A fitted model's guesses for possibly hypothetical materials.

crystal	symmetry	case	method	remark	result
disodium diselenide (NaSe)	I4/mcm, No. 140	(001) surface	ML-DFT (r2SCAN)	-	ionization potential (IP) 4.09 eV
K in W at 550 K	-	-	ML-DFT (r2SCAN)	-	free energy of solute segregation to grain boundaries -2.73 eV
SOF4	I4	-	ML-DFT (r2SCAN)	-	incompressibility 8.0 GPa
Pr2NiIrO6	P21/c, No. 14	-	ML-PBEsol+U	without LO-TO splitting	highest-frequency Γ mode without LO–TO splitting 648 cm⁻¹
RaLu2O4	Pnma, No. 62	Ra vacancy hopping, ion charge: 2, path: the easiest	ML-r²SCAN on a learned potential's paths	-	migration barrier 0.72 eV
AgBiRuPtO8	P2/m, No. 10	O vacancy hopping, path: the easiest	ML-r²SCAN+rVV10 on a learned potential's paths	-	migration barrier 1.10 eV
zirconium orthosilicate (ZrSiO4)	I41/a, No. 88	Ga_Si defect	ML-hybrid DFT (HSE06)	further charges may be stable	acceptor ionization energy (0/-) 0.63 eV
LaYbZnPb	F-43m	neutral Pb vacancy, Pb-rich	ML-DFT (r2SCAN)	-	defect formation energy 2.22 eV